monoclinic KFe(TeO4)2·H2O [P21/m] was studied in ML-r2SCAN+U and HSE06, where its low-frequency dielectric constant equals 9.
Na2ZrSb2Se6 [C2/m] was studied in ML-r2SCAN+rVV10, where its effective mass of holes equals 0.4 m₀.
orthorhombic Cd2MgTe4Zn [Pmn21] (at 300 K) was studied in ML-r2SCAN+rVV10, where its isotope-pure lattice thermal conductivity (LTC) equals 4 W/mK.
Within ML-r2SCAN+rVV10, triclinic C10H10Cl2N2OS [P-1] is found to have a modulus of rigidity of 5 GPa.
trigonal lithium hexafluorozirconate was studied in ML-r²SCAN, where its high-frequency dielectric constant equals 2.3.
The (11-20) surface of IrTeO6 [R-3] was studied in ML-r²SCAN, where its work function Φ equals 7.0 eV.
The point defect Vac_{Mg} in rhombohedral GaInMg3O6 [R3m] (in the growth that favours it most) was studied in ML-r2SCAN+rVV10 with HSE06 band edges (remark: further charges may be stable), where its ΔHf (EF = E_VBM + Eg/2) equals 3.6 eV.
Within ML-r²SCAN, orthorhombic HfMnTi [Imma] is found to have an E_f of -0.1 eV/atom.
Within ML-r²SCAN, largely disordered HfIn on amorphous HfSiO4 with 4.5 O/nm² between them (remark: a learned potential made the glass; this method failed a lab check) is found to have a Φm,eff of 4.1 eV.
Sc3Zn4Ge2 [P-62m] was studied in ML-r²SCAN, where its unscreened plasma frequency equals 2.8 eV.
Within ML-r²SCAN, orthorhombic CuGaGe [Pnma] is found to have a modulus of rigidity of 30 GPa.
orthorhombic perovskite-type LaInO3(001) with a Sb(0001) overlayer was studied in ML-r2SCAN+rVV10 with HSE06 band edges, where its n-type SBH equals 1.7 eV.
Within ML-r²SCAN, LaMg12InGa5 [Imm2] is found to have a modulus of rigidity of 28 GPa.
Within ML-HSE06, amorphous Ti79Si21 oxide (remark: a learned potential made the glass) is found to have an estimated bandgap with tail states of 4.0 eV.
Within ML-r2SCAN+rVV10 on a learned potential's paths, Vac_{Pd} migration in trigonal PdSe2Th [P3m1] (ion charge: 2, path: the easiest) is found to have a diffusion energy barrier of 0.8 eV.
Within ML-HSE06 + SOC, the Zn0.0625Cd0.9375Te–Hg0.625Mg0.375Te heterointerface grown on CdTe(001) (remark: this method failed a lab check) is found to have a CBO (Hg0.625Mg0.375Te relative to Zn0.0625Cd0.9375Te) of -0.4 eV.
the GaAs–GaAs0.0625Sb0.9375 heterointerface grown on GaAs(001) was studied in ML-HSE06 + SOC (remark: this method failed a lab check), where its VBO (GaAs relative to GaAs0.0625Sb0.9375) equals -1.1 eV.
The (100) surface of Nb5ZrN4 [C2/m] was studied in ML-BEEF-vdW, on RPBE's structures, where its energy of adsorption Ead of oxygen at the BEEF-vdW level equals -2.5 eV.
Pm-3m YB6(110) on Ima2 Sr2In2O5(100) was studied in ML-r2SCAN+rVV10 with HSE06 band edges (remark: this method failed a lab check), where its n-type SBH equals 0.4 eV.
orthorhombic C2Ga2Mn3Nb [I212121] was studied in ML-r²SCAN, where its modulus of rigidity equals 90 GPa.
Within ML-HSE06, amorphous GeO1.45N0.36 (remark: a learned potential made the glass) is found to have an estimated bandgap with tail states of 3.6 eV.
hexagonal AlRhV [P63/mmc] was studied in ML-r²SCAN, where its unscreened plasma frequency equals 3.5 eV.
Within ML-r2SCANh, monoclinic BN12Sc4Y7 [Cm] is found to have an estimated Eg of 1.2 eV.
Cs2CdI4 [Pnma] was studied in ML-r2SCAN+rVV10, where its effective mass of holes equals 1.5 m₀.